compound  functional  remark  barrier height ΦBn [eV]
InBi on Si(001)  ML-r²SCAN with HSE06 band edges  this method failed a lab check  0.61
Sc3In/Ge (111) interface  ML-r²SCAN with HSE06 band edges  this method failed a lab check  0.37
TaPt3/c-BN (110) interface  ML-r²SCAN with HSE06 band edges  this method failed a lab check  3.07
TiPt8/ZnO (0001) interface  ML-r²SCAN with HSE06 band edges  this method failed a lab check  -0.31
ZrAl3/H-terminated diamond (001) interface  ML-r²SCAN with HSE06 band edges  this method failed a lab check  4.81
Hf2Cu/3C-SiC (110) interface  ML-r²SCAN with HSE06 band edges  this method failed a lab check  0.38
Ni3Sn4/InGaP2 (110) interface  ML-r²SCAN with HSE06 band edges  this method failed a lab check  0.93
Sc3CoC4 on 4H-SiC(0001)  ML-r²SCAN with HSE06 band edges  this method failed a lab check  1.29
Mo2B/CdSe (10-10) interface  ML-r²SCAN with HSE06 band edges  this method failed a lab check  -0.21
Zr3In/GaN (000-1) interface  ML-r²SCAN with HSE06 band edges  this method failed a lab check  0.14
Y/F-terminated diamond (111) interface  ML-r²SCAN with HSE06 band edges  this method failed a lab check  0.67
AuSn on Si(001), with segregated As  ML-r²SCAN with HSE06 band edges  this method failed a lab check  0.45